Ag (space group P6_3/mmc), (10-10) face | ML-RPBE | adsorption energy of O by RPBE: 1.87 eV
ordered Hf0.5Ti0.5Ru (space group I-42m), (1 0 1) face | an ML model of the study of adsorption in HSE06+D4 (starting from r2SCAN's structures) | adsorption energy of H by HSE06+D4: -1.18 eV
P1 S4 Sb1 (space group P-1), (0 0 1) face | ML-RPBE | adsorption energy of H by RPBE: 1.16 eV
Ni3 Zn2 Zr3 (space group P6_3/mcm), (10-11) face | ML-RPBE | adsorption energy of C by RPBE: 1.31 eV
La4Rh7As6 (space group Im-3m), (310) surface | ML-RPBE | adsorption energy of H by RPBE: -0.45 eV
Ca1 N1 Rh2 (space group P2_1/m), (0 0 1) face | ML-r2SCAN meta-GGA | adsorption energy of N by r2SCAN: 0.13 eV
C1 Ho3 Tl1 (space group Pm-3m), (1 0 0) face | ML-RPBE | adsorption energy of H by RPBE: -0.86 eV
Al8 Fe5 (space group I-43m), (1 1 0) face | ML-RPBE | adsorption energy of H by RPBE: -0.35 eV
Mn1 Se6 W3 (space group P6_322), (0001) face | ML-RPBE | adsorption energy of O by RPBE: 0.74 eV
Pd1 Zn1 Zr4 (space group P4/mmm), (1 0 3) face | ML-r2SCAN meta-GGA | adsorption energy of NH3 by r2SCAN: -1.23 eV
Mn4Sn3TeO13 (space group R3m), (10-14) surface | ML-RPBE | adsorption energy of H by RPBE: -1.18 eV
ordered Zn0.25Mg0.75O (space group Cmmm), (2 0 1) face | an ML model of the study of adsorption in HSE06 (starting from r2SCAN's structures) | adsorption energy of H by HSE06: 1.49 eV
Mg2BeAs2 (space group Cmc21), (130) surface | an ML model of the study of adsorption in HSE06 (starting from r2SCAN's structures) | adsorption energy of S by HSE06: -0.50 eV
Au1 Dy1 Ge1 (space group P6_3mc), (10-13) face | ML-RPBE | adsorption energy of CO by RPBE: -0.94 eV
Mn12 Si5 (space group R32), (01-12) face | an ML model of the study of adsorption in HSE06 (starting from r2SCAN's structures) | adsorption energy of H by HSE06: -0.88 eV
Be1 O4 Sc1 V1 (space group Pnma), (1 0 0) face | an ML model of the study of adsorption in HSE06+D4 (starting from r2SCAN's structures) | adsorption energy of N by HSE06+D4: 0.12 eV